Estimated by a model fitted to DFT

Q: What does ML-r2SCAN+rVV10 give for a film of hexagonal TaGe₂ (10-10) on cubic ZnAl₂S₄ (110) (remark: this method failed a lab check: work of separation)?
A: The work of separation is 1.35 J m-2.

Task: estimate the ML-r2SCAN+rVV10 result for a film of tetragonal CrO₂ (100) on cubic LiI (110) (remark: this method failed a lab check: work of separation).
Answer: work of separation 0.72 J m-2

Q: What does ML-r2SCAN+rVV10 give for a film of hexagonal Cr₂AlC (0001) on orthorhombic BeSiN₂ (100) (remark: this method failed a lab check: work of separation)?
A: The work of separation is 3.91 J m-2.

Q: What does ML-r2SCAN+rVV10 give for a film of monoclinic Nb₂Se (001) on hexagonal NbGe₂ (10-10)?
A: The work of separation is 1.89 J m-2.

Task: estimate the ML-r2SCAN+rVV10 result for a film of tetragonal Hf₅Te₄ (110) on cubic DyNiSb (110) (remark: this method failed a lab check: work of separation).
Answer: work of separation 1.4 J m-2

Q: What does ML-r2SCAN+rVV10 give for P6/mmm BaAg5(10-10) on P42/mnm SnO2(101) (remark: this method failed a lab check: work of separation)?
A: The work of separation is 2.13 J m-2.

Task: estimate the ML-r2SCAN+rVV10 result for a film of orthorhombic Ag₂BaSnS₄ (100) on tetragonal TlInSe₂ (100).
Answer: work of separation 0.71 J m-2

Q: What does ML-r2SCAN+rVV10 give for a film of W (111) (Pm-3n) on hexagonal AlTi₄N₃ (0001)?
A: The work of separation is 5.2 J m-2.